These calculated values have been blurred a little, so none is exact.

In the case of a film of silica(001) (P4$_1$2$_1$2) on tin dioxide (100), the conduction band offset ΔE$_c$ (positive if lower in SnO$_2$) from approximate r2SCAN+rVV10 with HSE06 band edges is about 5.3 eV.
Evaluating the E$_c$ − ε(3−/4−) for W on Hf's site in HfZrO4 (Pc, an ordered alloy) (remark: some electrons of W_Hf(-3) may be the host's own; some electrons of W_Hf(-4) may be the host's own) with approximate HSE06 gives about -0.40 eV.
The approximate r²SCAN number for the change in ΔE$_v$ and ΔE$_c$ (Si$_{0.75}$Ge$_{0.25}$ − Si) of Sn in place of Ge or Si at the interface of Si0.75Ge0.25 on Si(001) (0.42×10¹⁴ per cm²) (remark: the alloy is an ordered stand-in) is about -0.01 eV.
If approximate r2SCAN+rVV10 with HSE06 band edges is used for the 2D heterostructure tungsten ditelluride/HfSeS (remark: unreliable, as it has next to no gap), the resulting conduction band offset ΔE$_c$ (positive if lower in HfSeS) is about 1.10 eV.
